Neither calculated nor measured, every value below is a machine-learned model's estimate of what the named method would find. Some random noise has been added.

In ML-estimated r2SCAN, the relaxed adhesion energy (work per area to split the interface, minimized over which surface keeps the impurity) associated with the Pb(001)/Ta-ended TaB2(0001) (aluminium diboride structure) stack with S at 1.50 monolayer coverage between the layers (remark: not checked against measurements) is 0.1 J/m2.
We consider Re at a site normally held by Te paired with F substituting for Mo at nearest-neighbour distance in monolayer MoTe2 (remark: all defects neutral), for which the ML-estimated HSE06 defect-pair binding energy is about 3.91 eV.
In the case of Ag(111) on anti-rutile-type Ti2N(101) with 5.3e14 atoms/cm² of H between them (remark: not checked against measurements), the relaxed separation energy per unit area from ML-estimated r2SCAN is 1.27 J/m2.
According to ML-estimated r2SCAN+rVV10, the interfacial work of separation for Au(111) on MoN-ended MoN(11-20) (δ-MoN structure) with 0.88 ML of Cl where the two meet (remark: this method has passed no lab check, and failed one on pairs that react) equals 0.8 J/m².
Turning to P on the Si sublattice sitting between the ScNiSi (relaxed from COD 1523283) film and the Si(111) surface (remark: an idealized interface), the ML-estimated r2SCAN energy of segregation (dopant at the optimal interface site minus dopant in the semiconductor) amounts to about -2.13 eV.
Checked the ML-estimated r2SCAN interfacial segregation energy (energy at the preferred interface site, taking the semiconductor interior as zero) for the Ru interstitial at the VGe2/SiGe(110) interface (remark: an idealized interface) and got about -1.9 eV.
The value we adopt for the ML-estimated r2SCAN energy of segregation (dopant at the optimal interface site minus dopant in the semiconductor) of interstitial Ag located at the Ge(111)/Zr3Si2 boundary (remark: an idealized interface) is -2.17 eV.
With ML-estimated HSE06, the pair binding strength (energy by which the neutral pair lies below its separate neutral constituents) for InP with interstitial F sitting right next to an interstitial Ti atom is 1.80 eV.
